Machine-learning estimates (not calculations).

Crystal, Space group, Method, Electron effective mass m* [m_e]
Be₃Al₂GeSe₄, "C2, monoclinic", ML-r2SCAN+rVV10, 0.44
K₂Ag₂PaSe₄, "C2/m, monoclinic", ML-r2SCAN+rVV10, 5.1